Learned estimates of DFT results for known or invented materials (not first-principles results).

Crystal, Symmetry, Case, Theory, Remark, Ionization potential [eV]
Li4Mg3CdIn4Te12, Pnnm, "(120) surface plane, from the bulk band edges", ML-r²SCAN+rVV10, -, 5.62
BaHf4(AsO4)6, R-3, "(0001) surface plane, from the bulk band edges", ML-DFT (r2SCAN), -, 8.08
NaNO3, P21/m, "(30-1) surface, from the bulk band edges", ML-DFT (r2SCAN), -, 7.09
KGd3O4Br2, P4/mmm, "(103) surface, from the bulk band edges", ML-hybrid DFT (HSE06), -, 5.99
Ba2AlNbS6, R-3m, "(10-11) surface plane, from the bulk band edges", ML-r²SCAN+rVV10, -, 5.31
BeSiP2, Pna21, "(110) surface, from the bulk band edges", ML-r²SCAN+rVV10, -, 5.68
FeSb2S4, Pnma, "(001) surface, from the bulk band edges", ML-hybrid DFT (HSE06), -, 5.75
K2PbNi(NO2)6, Fm-3, "(211) surface plane, from the bulk band edges", ML-r²SCAN+U, -, 5.97
RbLiAt2, Cmcm, "(310) surface, from the bulk band edges", ML-r²SCAN+rVV10, -, 5.50
Ca4Cd3Ge2P6, Pbam, "(011) surface plane, from the bulk band edges", ML-hybrid DFT (HSE06), -, 3.62
Ra2AlSbO6, Fm-3m, "(111) surface plane, from the bulk band edges", ML-DFT (r2SCAN), -, 4.44
Gd4CrOS6, I-42m, "(001) surface plane, from the bulk band edges", ML-hybrid DFT (HSE06), -, 5.70
Tm8MoSe3O24, P2/c, "(013) surface plane, from the bulk band edges", ML-hybrid DFT (HSE06), 4f levels left out, 7.78
Rb2KCaF5, P4/mmm, "(112) surface, from the bulk band edges", ML-hybrid DFT (HSE06), -, 7.40
In2O(AsO4), P-1, "(10-2) surface plane, from the bulk band edges", ML-hybrid DFT (HSE06), -, 7.23
BaNbPO6, P2_1/c, "(001) surface plane, from the bulk band edges", ML-DFT (r2SCAN), -, 7.34
Mg2WO5, Cmcm, "(001) surface plane, from the bulk band edges", ML-DFT (r2SCAN), -, 7.53
Cs3TlGe2O7, C2/c, "(10-1) surface plane, from the bulk band edges", ML-hybrid DFT (HSE06), -, 5.59
CsFeF4, Pnma, "(001) surface, from the bulk band edges", ML-hybrid DFT (HSE06), -, 8.61
Li2CaMo3S7O25, P2, "(001) surface plane, from the bulk band edges", ML-r²SCAN+rVV10, -, 6.67
K2BeO2, I4/mmm, "(110) surface plane, from the bulk band edges", ML-DFT (r2SCAN), -, 3.75
SrMn2P2, P-3m1, "(10-12) surface, from the bulk band edges", ML-r²SCAN+rVV10, -, 3.74
Rb2HfTe3, C2/c, "(10-1) surface, from the bulk band edges", ML-hybrid DFT (HSE06), -, 4.31
Ra2ZnSb2, Ibam, "(001) surface plane, from the bulk band edges", ML-r²SCAN+rVV10, -, 2.94